Throughout this document, values are a machine-learned model's estimates of what the named functional would produce, not calculations or measurements. Some random noise has been added.

With exchange and correlation described by ML-HSE06 hybrid DFT, the binding energy (positive if they attract) (between neutral defects) for a pair made of a Mo-on-Si substitution and a N-on-C substitution in 3C-SiC is about 1.83 eV.
The ML-HSE06 hybrid DFT result for the pair binding energy for neutral pair from neutral constituents (energy cost of separating the pair) of a vacancy–Y defect pair (VO–YTi) in antiferrodistortive TiSrO₃ is 3.0 eV.
Density functional theory with ML-HSE06 hybrid DFT puts the binding energy (positive if they attract) (between neutral defects) for Bi on Se's site next to P on Se's site in 2H-WSe2 (P63/mmc) at about 0.49 eV.
The ML-HSE06 hybrid DFT binding energy (neutral pair relative to its separate neutral parts, positive if bound) for a single Zr adatom in the first coordination shell of an adsorbed Sc atom in 1L MoSe2 is 2.7 eV.
Within the ML-HSE06 hybrid DFT approximation, the binding energy of the complex for neutral pair from neutral constituents (positive means attraction) for a W–Se defect pair (W_{i}–Se_{O}) in beta-Ga2O3 takes the value -0.9 eV.
Note on the (F_N–C_i) defect complex in h-BN: pair binding energy (neutral defects, positive means attraction) with ML-HSE06 hybrid DFT is 7.7 eV.
For the H_i–H_i center in o-HfO2 (#29), the Eb for neutral pair from neutral constituents (positive = bound) expected from ML-HSE06 hybrid DFT is 1.0 eV.
Evaluating the binding energy for H on the Se sublattice and an adsorbed Co atom in adjacent positions in the 1L WSe2 lattice (remark: all defects neutral) with ML-HSE06 hybrid DFT gives 2.5 eV.
Q: What is the ML-HSE06 hybrid DFT pairing energy for neutral pair from neutral constituents (positive if bound) for the complex formed by substitutional beryllium on the hafnium site and nitrogen at an interstitial site in ordered Hf0.5Zr0.5O2 (Pc, No. 7, ordered alloy)? A: 3.1 eV.
ML-HSE06 hybrid DFT | a substitutional Hf impurity adjacent to a substitutional vanadium impurity in carbon (Fd-3m, no. 227) | binding energy (positive if they attract) (between neutral defects) | 2.8 eV
The ML-HSE06 hybrid DFT number for the E<sub>b</sub> for neutral pair from neutral constituents (> 0 is attractive) of the Si–Co complex (Si<sub>Sn</sub>–Co<sub>i</sub>) in cassiterite (stannic oxide) is 1.2 eV.
